Machine-learning estimates, not calculations

InGaZnO4 (space group P2/m), complex of beryllium on the zinc site and an extra, interstitial indium atom, an ordered alloy by ML-predicted HSE06 (remark: shallow levels aren't counted) => transition level below conduction band (+3/+1) 0.42 eV
4H-SiC (space group P63mc), Ge_Si substitutional defect paired with Cr at an interstitial site at nearest-neighbour distance by ML-predicted HSE06 (remark: shallow levels aren't counted) => transition level below conduction band (+1/0) 0.71 eV
wurtzite AlN (space group P63mc), vacancy left by a missing Al atom adjacent to Sn occupying one Al site by ML-predicted HSE06 (remark: shallow levels aren't counted) => energy of the +1/0 transition below the conduction band bottom 4.25 eV
α-quartz SiO2 (space group P3221), Cu_i-K_i complex by surrogate HSE06 (remark: shallow levels aren't counted) => E_C − ε(0/-2) 0.24 eV
wurtzite ZnO, interstitial F next to interstitial F by ML-HSE06 (remark: shallow levels aren't counted) => -1/-2 transition level relative to the CBM (downward) 0.99 eV